amorphous SiO₂/HfO₂ with a mixed-oxide dipole layer (75% Sr, 25% Ce); ML-DFT-r2SCAN (remark: a learned potential made the glass; this method failed a lab check; the HfO2 is largely crystalline); Vth change -0.912 V
amorphous SiO₂/HfO₂ with a mixed-oxide dipole layer (75% V, 25% Lu); ML-DFT-r2SCAN (remark: a learned potential made the glass; this method failed a lab check; the HfO2 is largely crystalline); Vth change -0.147 V
amorphous SiO₂/HfO₂ with a mixed-oxide dipole layer (75% Tl, 25% Pa); ML-DFT-r2SCAN (remark: a learned potential made the glass; this method failed a lab check; the HfO2 is largely crystalline); Vth change -0.907 V
amorphous SiO₂/HfO₂ with a mixed-oxide dipole layer (75% Dy, 25% U); ML-DFT-r2SCAN (remark: a learned potential made the glass; this method failed a lab check; the HfO2 is largely crystalline); Vth change -0.263 V